Machine-learning estimates, not calculations

baddeleyite (ZrO2), As_O substitution paired with scandium on the zirconium site by ML-HSE06 (remark: shallow levels aren't counted) → 0/-2 level relative to the VBM 2.78 eV
tungstenite (WS2) (space group P63/mmc), Ta-on-W substitution adjacent to one Mg atom in place of a host W atom by ML-predicted HSE06 (remark: shallow levels aren't counted) → 0/-1 ionization level above the VBM 0.12 eV
wurtzite GaN, Ca at a Ga site next to Re in place of one Ga atom by estimated HSE06 (remark: shallow levels aren't counted) → thermodynamic charge transition level (+1/0) from the valence band 2.06 eV
monoclinic HfO2, Mo on the Hf sublattice with substitutional F on the O site as its nearest neighbour by ML-HSE06 (remark: shallow levels aren't counted) → thermodynamic charge transition level (+2/+1) from the valence band 2.96 eV